Predictions of a model fitted to DFT (not first-principles results)

We ran an ML model of a dielectric-dependent hybrid + SOC on the K0.5Na0.5TaO3/Ba0.5Pb0.5TiO3 heterojunction grown on GdScO3(001) (remark: this method failed a lab check) and found that its E_v(K0.5Na0.5TaO3) - E_v(Ba0.5Pb0.5TiO3) is -1.0 eV.

We ran ML-DFT (r2SCAN) on Nd2Ru3Ge5 [Ibam] and found that its intrinsic resistivity at 300 K is 84 μΩ·cm.